Predictions of a model fitted to DFT for known or invented materials

At the ML-r2SCAN level, Gd2O2S [P-3m1] shows an effective mass of holes of 1.26 m_e.
According to ML-r2SCAN, amorphous Al65Si35 oxynitride with 33% N (remark: a learned potential made the glass) has an estimated E_g (with band tails) of 3.34 eV.
At the ML-r2SCAN+rVV10 with HSE06 band edges level, P6/mmm AlB2(10-12) on Pmn21 Cu2CdSiSe4(010) (remark: this method failed a lab check) shows an E_c − E_F at the interface of 0.43 eV.
At the ML-r2SCAN+U+rVV10 level, SrCu2O3 [Pmmn] (remark: without LO-TO splitting) shows a top zone-centre optical mode of 622 cm-1.
At the ML-r2SCAN+D3 level, amorphous As23Ge15Se62 (remark: a learned potential made the glass) shows an estimated bandgap without tail states of 1.77 eV.
According to ML-r2SCAN, Ag3(AsO4)2 [Pnma] (at 300 K) has a monoisotopic lattice thermal conductivity of 2.17 W m⁻¹ K⁻¹.
According to ML-r2SCAN+rVV10, Ca3PbH2 [Cmcm] has an incompressibility of 37.4 GPa.
According to ML-r2SCAN with HSE06 band edges, the Er5Ga3/c-BN(001) contact (remark: this method failed a lab check; 4f levels left out) has an E_c − E_F at the interface of 3.24 eV.
According to ML-r2SCAN, the Hf3Rh5/BP(001) contact has a specific interfacial energy of 1.23 J/m².
At the ML-r2SCAN+rVV10 level, the ErSb(100)/LaS(100) interface (remark: this method failed a lab check) shows a work per unit area to separate the interface into two free surfaces of 1.10 J/m².
At the ML-r2SCAN+rVV10 level, amorphous P84W16 oxide (remark: a learned potential made the glass) shows a ΔE_form of -2.21 eV atom⁻¹.
According to ML-r2SCAN+rVV10, the Mg(10-10)–monolayer SnS interface has an unrelaxed W_sep of 0.66 J/m².
At the ML-r2SCAN+rVV10 level, Na2HfI6 [R-3] shows an effective mass of holes of 1.27 m_e.
At the ML-r2SCAN+rVV10 level, the Au(111)/Cu(100) interface, lattice match 4 (remark: this method failed a lab check) shows a work per unit area to separate the interface into two free surfaces of 2.90 J/m².
At the ML-PBEsol level, Y2MgCo5B2 [P4/mbm] shows an incompressibility of 160 GPa.
According to ML-r2SCAN with HSE06's shift, glassy P0.59Al0.41O0.836N0.836 (remark: a learned potential made the glass; this method failed a lab check) has an estimated optical band gap E_g from the Tauc plot of 5.21 eV.